Take the ML-estimated band gap of Ce0.4Sm1.6MnNiO6 (P21/c, monoclinic) to be 1.6 eV.
Take the ML-estimated band gap of O16Re2S3Zn3 to be 2.2 eV.
Take the ML-estimated band gap of PbS0.33O0.67 to be 0.07 eV.
Take the ML-estimated band gap of S3ScY (Pnma, orthorhombic) to be 2.3 eV.
Take the ML-estimated lattice constant a of Cl3La3MoO6 (P63/m, hexagonal) to be 10.85 Å.
Take the ML-estimated optical refractive index of Hg2O12S3Tl2 to be 1.89.
Take the ML-estimated Young's modulus E of LiNdSi to be 100 gigapascals.
Take the ML-estimated band gap of Cu0.03Co0.97As3 to be 0.35 eV.
Take the ML-estimated optical refractive index of C3Ga2O12Sr3 to be 1.74.
Take the ML-estimated mean atomic volume of AgF3H2O3SSi (P21/c, monoclinic) to be 12.4 Å³.
Take the ML-estimated Debye temperature of Bi3Ga10La16 (P-62m, hexagonal) to be 198 K.
Take the ML-estimated mean atomic volume of CoNi2S7Sr2Y to be 21 Å³.
Take the ML-estimated band gap of In2Na2Se6Si to be 2.7 eV.
Take the ML-estimated Debye temperature of Au2C2Sm to be 225 K.
Take the ML-estimated Debye temperature of BCl6Yb to be 187 K.
Take the ML-estimated bulk modulus of I3NbSe2 to be 10.8 GPa.